| Compound | Symmetry | Method | Bulk modulus B [GPa] |
|---|---|---|---|
| Sr2NiPN | P4/mmm | ML-r²SCAN | 75 |
| Fr3CsRb4Os4F24 | C2 | ML-r2SCAN+D4 | 22 |